Approximate values from a learned model for known or invented materials.

We ran ML-r2SCAN on AlW3Ti4 (space group Pmmm, no. 47) and found that its plasma frequency is 4.27 eV.
When Ga4Cd7Sr3 (space group P-3, no. 147) is calculated with ML-r2SCAN, the plasma frequency is 3.48 eV.
When InZn4Rh5 (space group P4/mmm, no. 123) is calculated with ML-r2SCAN, the plasma frequency is 6.09 eV.
When Ti3HfSi4 (space group Pm, no. 6) is calculated with ML-r2SCAN, the plasma frequency is 2.39 eV.
When VCoB2 (space group Amm2) is calculated with ML-r2SCAN, the plasma frequency is 3.62 eV.
We ran ML-r2SCAN on FePd5Ag2 (space group I4/mmm) and found that its plasma frequency is 4.60 eV.
We ran ML-r2SCAN on Ga3RhFe2Ti3 (space group P-62m, no. 189) and found that its plasma frequency is 2.26 eV.
We ran ML-r2SCAN on Sc10Hf5Ge5Sb12 (space group Amm2, no. 38) and found that its plasma frequency is 2.91 eV.
When Ir5MgSc6 (space group Immm, no. 71) is calculated with ML-r2SCAN, the plasma frequency is 3.11 eV.
We ran ML-r2SCAN on SnTi4C2Se (space group P-6m2, no. 187) and found that its plasma frequency is 3.54 eV.
When LiSn2Te3 (space group P-3m1) is calculated with ML-r²SCAN+rVV10, the plasma frequency is 3.11 eV.
When GaCo5Se8 (space group F-43m) is calculated with ML-r2SCAN, the plasma frequency is 1.20 eV.
When Sn4C (space group Cmcm, no. 63) is calculated with ML-r2SCAN, the plasma frequency is 3.78 eV.
We ran ML-r2SCAN on ZnCoMg2 (space group Imm2, no. 44) and found that its plasma frequency is 3.45 eV.
When Zn3Mo3B (space group Fd-3m, no. 227) is calculated with ML-r2SCAN, the plasma frequency is 2.33 eV.
When Zn3RuSc2 (space group R-3m, no. 166) is calculated with ML-r2SCAN, the plasma frequency is 4.51 eV.
We ran ML-r²SCAN+rVV10 on BiY6Na8BaTe16 (space group R-3m, no. 166) and found that its plasma frequency is 1.23 eV.
When Ba3ZnGa4Si (space group P-3m1) is calculated with ML-r2SCAN, the plasma frequency is 2.69 eV.
When Mn4Pt2Co (space group R-3m, no. 166) is calculated with ML-r2SCAN, the plasma frequency is 3.19 eV.
We ran ML-r2SCAN on Fe6V5Ti (space group Cmmm, no. 65) and found that its plasma frequency is 4.50 eV.
We ran ML-r2SCAN on Lu15Co16Ni17 (space group F-43m) and found that its plasma frequency is 2.11 eV.
We ran ML-r2SCAN on Sn2PdMg6 (space group Immm, no. 71) and found that its plasma frequency is 4.00 eV.
When RbCo2Te6 (space group C2/m, no. 12) is calculated with ML-r²SCAN+rVV10, the plasma frequency is 2.08 eV.
We ran ML-r2SCAN on Sn4IrRh3Ba2 (space group P-4m2, no. 115) and found that its plasma frequency is 3.46 eV.